# Output of a DFT surrogate for known or invented materials

Compound, Space group, Functional, Remark, Result
orthorhombic Mn2AgCu, "Pmm2, #25", ML-r²SCAN, -, formation energy 0.0 eV atom⁻¹
monolayer GaSe on NiTe2, -, ML-r2SCAN+rVV10 with HSE06 band edges, this method failed a lab check, Schottky barrier Φ_n 1.2 eV
SiO2 (10-10) (P3_221) covered by KHoS2 (10-14) (R-3m), -, ML-r2SCAN+rVV10 with HSE06 band edges, 4f levels left out, VBO (KHoS2 − SiO2) 2.8 eV
orthorhombic Ca14ZnNiTe16, "Pmmm, #47", ML-r2SCAN+U and HSE06, -, optical dielectric constant 6.5